BO(PO4) in C2/m | ML-r2SCAN+rVV10 | modulus of elasticity in shear: 28 GPa
AuSn (0001) [P6_3/mmc]/SrS (100) [Fm-3m] | ML-r2SCAN+rVV10 with HSE06 band edges (remark: this method failed a lab check) | barrier height ΦBn: 1.3 eV
Ag12SrCo5 in Immm, (103) surface | ML-RPBE | RPBE ΔE_ads(*H): -0.2 eV
MgMoTe4 in Pmn2_1 | ML-r2SCAN+rVV10 | predicted band gap Eg: 0.0 eV